# Output of a DFT surrogate for materials that may not exist (not simulated directly)

ML-r2SCAN+rVV10 predicts that SnPtI$_6$ in P$\bar{3}$1c has a vibrational Helmholtz energy A$_{vib}$ at 100 K of 4 meV atom⁻¹.